Predictions of a model fitted to DFT for real and hypothetical materials (not calculations)

We ran ML-r2SCAN on orthorhombic Na8Cr5S14 [No. 48] and found that its bulk modulus is 30.9 GPa. When hexagonal Nb6AuSi [No. 187] is calculated with ML-r2SCAN, the bulk modulus is 191 GPa. We ran ML-r2SCAN+rVV10 on monoclinic Cd4HgBe3S8 [No. 5] and found that its bulk modulus is 74 GPa. When tetragonal Sm5Pt2In [No. 140] is calculated with ML-r2SCAN, the bulk modulus is 64 GPa. When DyInCu12Pd5 [Fm-3m] is calculated with ML-r2SCAN, the bulk modulus is 152 GPa. We ran ML-r2SCAN on LaNb2Ge2 [I4/mmm] and found that its bulk modulus is 117 GPa. When monoclinic V2Si3O9 [No. 13] is calculated with ML-r2SCAN+U, the bulk modulus is 106 GPa. When tetragonal Ba2CaSi4La2O14 [No. 121] is calculated with ML-r2SCAN, the bulk modulus is 100 GPa. When rhombohedral OsRu3Si4 [No. 166] is calculated with ML-r2SCAN, the bulk modulus is 282 GPa. We ran ML-r2SCAN on tetragonal K3Mg2F7 [No. 139] and found that its bulk modulus is 60 GPa. When orthorhombic Tb3Al2GeB6 [No. 38] is calculated with ML-r2SCAN, the bulk modulus is 134 GPa. We ran ML-r2SCAN on monoclinic Cr3Se2 [No. 11] and found that its bulk modulus is 51.4 GPa. When triclinic BaLa12Sn2WO24 [No. 2] is calculated with ML-r2SCAN, the bulk modulus is 96 GPa. We ran ML-r2SCAN on monoclinic Nb2W5 [No. 12] and found that its bulk modulus is 276 GPa. When tetragonal Ce5Tl3 [No. 140] is calculated with ML-r2SCAN, the bulk modulus is 43.8 GPa. We ran ML-r2SCAN on tetragonal MoPd12Zn3 [No. 123] and found that its bulk modulus is 181 GPa.